Estimates, from a fitted model

For each compound: ML-estimated average atomic volume [Å³]; ML-estimated thermal conductivity k [W/(m K)]; ML-estimated bulk modulus [GPa]; ML-estimated temperature of fusion [K]; ML-estimated linear thermal expansion coefficient [×10⁻⁶ K⁻¹]
Co0.96Ni0.04 11.12 100 190 1673 12.8
Cu9Mn3Y2P7 14.27 2.3 110 1402 14.7
C4H5N3ICl 13.46 1.8 10 455 28.8
Ba2Sb2S3O2 24.5 1.1 34 1186 15.3
CsPHO3F 16.34 0.9 20 714 29.0
Ag5Mo2H8C6N3O11 11.90 1.1 31 631 19.6
MnH9S2N2F3 (P21/c) 10.20 1.2 22 499 23.2
Cl3CuNd4O15S5 15.75 2.0 53 1086 12.3
Cu4EuB 14.42 21 100 1214 14.3
MgGe 20.3 15 54 977 18.3
CuTaKO4 13.43 3.0 90 1630 10.6
Pt4Bi8Ca3 25.8 13 72 1069 14.8
VAgAs2Se6 23.5 0.75 30 808 16.6
Ni3Al2Y 15.02 41 130 1702 11.9
SmFeCo4 14.29 16 120 1475 10.9
NdPt2P2 16.87 16 150 1837 13.0
V4ErRbO12 15.16 2.3 59 1335 8.8
Sc2FeO4 11.89 5.7 170 2191 5.9
ZrPr 29.0 12 48 1423 9.2
HfSrSi2O7 13.08 2.6 130 2085 4.4
MnSAs 17.96 4.6 54 1193 15.7
H14Pt2C5Cl4O2 11.79 1.5 13 382 28.9
Fe3Si0.05C0.95 9.77 12 180 1408 5.0
Ni2NF 9.91 18 160 1569 13.1